Estimates for ideal, clean interfaces

Task: estimate the surrogate r2SCAN+rVV10 result for a film of ScAl₃(100) [Pm-3m] on Zr₅Ge₃(10-10) [P6₃/mcm].
Answer: work of separation 3.1 J/m²

Task: estimate the surrogate r2SCAN+rVV10 result for a film of NbIr₃(111) [Pm-3m] on TiB₂(0001) [P6/mmm].
Answer: work of separation 6.3 J/m²

Q: What does surrogate r2SCAN+rVV10 give for P-31c Ti6O(0001) on Pm-3m ErMg(100)?
A: The work of separation is 2.9 J/m².

Task: estimate the surrogate r2SCAN+rVV10 result for Cu₃Au(111) on a Ti-terminated Ti₂SnC(0001) substrate (remark: this method has passed no lab check, and failed one on pairs that react).
Answer: work of separation 4.1 J/m²

Q: What does surrogate r2SCAN+rVV10 give for a film of Cu₃TaTe₄(110) [P-43m] on Ag₂SeO₄(011) [Fddd]?
A: The work of separation is 0.7 J/m².

Task: estimate the surrogate r2SCAN+rVV10 result for a film of Os(0001) [P6₃/mmc] on FeAl₃Si₂(110) [Pbcn].
Answer: work of separation 4.6 J/m²

Q: What does surrogate r2SCAN+rVV10 give for a film of Ru(10-10) [P6₃/mmc] on CdSe(10-10) [P6₃mc] (remark: this method failed a lab check: work of separation)?
A: The work of separation is 2.1 J/m².

Q: What does surrogate r2SCAN+rVV10 give for CuAu(101) on a B-terminated MgB₂(0001) substrate (remark: this method has passed no lab check, and failed one on pairs that react)?
A: The work of separation is 3.2 J/m².

Q: What does surrogate r2SCAN+rVV10 give for a film of Ti₃AlC(111) [Pm-3m] on Pd₃P₂S₈(0001) [P-3m1] (remark: this method failed a lab check: work of separation)?
A: The work of separation is 1.7 J/m².

Q: What does surrogate r2SCAN+rVV10 give for a film of Cu(111) [Fm-3m] on Ti₆O(0001) [P-31c]?
A: The work of separation is 4.1 J/m².

Task: estimate the surrogate r2SCAN+rVV10 result for a film of PtSi(100) [Pnma] on MgCu₂(100) [Fd-3m].
Answer: work of separation 2.8 J/m²

Q: What does surrogate r2SCAN+rVV10 give for Fm-3m MgS(100) on Fdd2 Sr3As4(110)?
A: The work of separation is 0.4 J/m².

Task: estimate the surrogate r2SCAN+rVV10 result for a film of Mg₂Si(111) [Fm-3m] on InN(0001)B [P6₃mc].
Answer: work of separation 1.9 J/m²

Task: estimate the surrogate r2SCAN+rVV10 result for a film of Ag₃PS₄(100) [Pmn2₁] on CaSe(100) [Fm-3m].
Answer: work of separation 0.6 J/m²

Q: What does surrogate r2SCAN+rVV10 give for Pnma ZrGe(001) on Pnnm Zr2Se(100)?
A: The work of separation is 1.7 J/m².

Q: What does surrogate r2SCAN+rVV10 give for a film of Ti₆Ge₅(110) [Ibam] on LaPb₃(100) [Pm-3m]?
A: The work of separation is 1.8 J/m².

Q: What does surrogate r2SCAN+rVV10 give for a film of ScRh₃(100) [Pm-3m] on ZrH₂(101) [I4/mmm]?
A: The work of separation is 3.8 J/m².

Task: estimate the surrogate r2SCAN+rVV10 result for a film of LaCu₂(0001) [P6/mmm] on NiSb₂(010) [Pnnm].
Answer: work of separation 2.1 J/m²

Task: estimate the surrogate r2SCAN+rVV10 result for a film of LiPd(10-10) [P-6m2] on ScTe(10-10) [P6₃/mmc].
Answer: work of separation 1.4 J/m²

Q: What does surrogate r2SCAN+rVV10 give for Na(110) on a LaScO₃(001) substrate (remark: this method failed a lab check: a work of adhesion's change between two substrates)?
A: The work of separation is 0.6 J/m².

Task: estimate the surrogate r2SCAN+rVV10 result for Pm-3n V3Sn(100) on Pm-3m MgAu(100).
Answer: work of separation 2.5 J/m²

Q: What does surrogate r2SCAN+rVV10 give for Pnnm FeP2(101) on Pnma Na2S5(110)?
A: The work of separation is 0.7 J/m².

Q: What does surrogate r2SCAN+rVV10 give for Cc Cu2GeS3(010) on P-3m1 MgCl2(0001)?
A: The work of separation is 0.2 J/m².

Q: What does surrogate r2SCAN+rVV10 give for P2/c YTaO4(010) on R-3m NaHoS2(0001)?
A: The work of separation is 0.4 J/m².

Task: estimate the surrogate r2SCAN+rVV10 result for a film of LuNiSb(110) [F-43m] on La₂Zr₂O₇(110) [Fd-3m].
Answer: work of separation 1 J/m²

Task: estimate the surrogate r2SCAN+rVV10 result for a film of HoMg(100) [Pm-3m] on PdGe(011) [Pnma].
Answer: work of separation 3.1 J/m²

Task: estimate the surrogate r2SCAN+rVV10 result for a film of Ti₂AlN(10-10) [P6₃/mmc] on ScPO₄(100) [I4₁/amd] (remark: this method failed a lab check: work of separation).
Answer: work of separation 0.6 J/m²

Task: estimate the surrogate r2SCAN+rVV10 result for Na(110) on a C-terminated Ti₃AlC(001) substrate (remark: this method has passed no lab check, and failed one on pairs that react).
Answer: work of separation 0.9 J/m²

Q: What does surrogate r2SCAN+rVV10 give for Cmcm HfGe2(010) on Pnma SrZrO3(010) (remark: this method failed a lab check: work of separation)?
A: The work of separation is 1.4 J/m².

Q: What does surrogate r2SCAN+rVV10 give for Pm-3m Ni3Si(110) on F-43m GaP(110) (remark: this method failed a lab check: work of separation)?
A: The work of separation is 2.8 J/m².

Task: estimate the surrogate r2SCAN+rVV10 result for a film of Li(100) [Im-3m] on V₃Si(100) [Pm-3n].
Answer: work of separation 2.1 J/m²

Task: estimate the surrogate r2SCAN+rVV10 result for Im-3m Na(110) on Pbcn V2C(110).
Answer: work of separation 1.2 J/m²